# Estimates from a network trained on simulations (not first-principles results)

compound; symmetry; theory; reflectance at 650 nm [%]
hexagonal Mo3C2P; P-6m2, #187; ML-r2SCAN meta-GGA; 51.7